Surrogate-model predictions

Calculations on Ba₆Mg₉Mn₅Se₂₀ (P4/m) with ML-DFT (r2SCAN) yield a vibrational free energy at 600 K of -185 meV/atom.

Calculations on TiScSe₄ (P2/m) with ML-r²SCAN+rVV10 yield a DOS(EF) (with SOC) of 0.363 per eV per atom.

Calculations on ZrCu₂C₂ (Cmmm) with ML-DFT (r2SCAN) yield an imaginary part of the interband dielectric function at 1.25 eV of 20.7.

Calculations on N₁₀H₁₄ (P2₁/c) with ML-DFT (r2SCAN) yield a r²SCAN bandgap excluding SOC of 5.01 eV.